| compound | space group | theory | result |
|---|---|---|---|
| B$_{4}$S$_{3}$Se$_{3}$ | R3m | ML-r2SCAN+rVV10 and r2SCAN | position of the strongest infrared absorption band 674 1/cm |
| Al4 Cu2 Ge4 Tb1 Y3 | No. 107 | ML-r2SCAN meta-GGA | 450 nm reflectance 51 % |
| Mo$_{6}$W$_{2}$Nb$_{3}$Ta | Immm | ML-r2SCAN meta-GGA | root mean square (RMS) electron velocity on the Fermi surface 8 ×10⁵ m/s |
| NbPdAl2 | P4/mmm | ML-r2SCAN meta-GGA | mean sound velocity v$_{m}$ 3.7 km/s |
| VZn$_{2}$B$_{4}$ | Immm | ML-r2SCAN meta-GGA | bare intraband plasma frequency ħω_p 3.9 eV |
| Li16BeZn7Pb8O32 | P1 | ML-r2SCAN meta-GGA | crystal binding energy relative to isolated atoms 4.0 eV/atom |
| TiAlAsO$_{6}$ | P312 | ML-r2SCAN meta-GGA | predicted minimum direct band gap 2.5 eV |
| Ac$_{4}$Te$_{3}$Se$_{3}$ | R3m | ML-r2SCAN+rVV10 and r2SCAN | binding energy E$_{pol}$ of a hole polaron 34 meV |